Sr3GaZn3 (space group #12) by ML-r2SCAN meta-GGA -> B0 31.7 GPa
BeAlB4 (space group #63) by ML-r2SCAN meta-GGA -> B0 182 GPa
Hf4Co5Zn (space group P4/mmm) by ML-r2SCAN meta-GGA -> B0 152 GPa
K2Na2MnO4 (space group #42) by ML-r2SCAN meta-GGA -> B0 45.8 GPa
ordered Sr0.5Ca0.5TiO3 (space group #25) by ML-r2SCAN meta-GGA -> B0 162 GPa
AuTaSe2 (space group #8) by ML-r2SCAN+rVV10 -> B0 73 GPa
BiIn3(YO3)4 (space group P-1) by ML-r2SCAN meta-GGA -> B0 158 GPa
Ag47SbS24 (space group Amm2) by ML-r2SCAN meta-GGA -> B0 47.7 GPa
IrRu3Se6 (space group #164) by ML-r2SCAN meta-GGA -> B0 135 GPa
Sc2ZrTc (space group Cmcm) by ML-r2SCAN meta-GGA -> B0 90 GPa
Nb10TeH4S2N (space group #1) by ML-r2SCAN+rVV10 -> B0 171 GPa
C7H15NO3 (space group #4) by ML-r2SCAN+rVV10 -> B0 14.7 GPa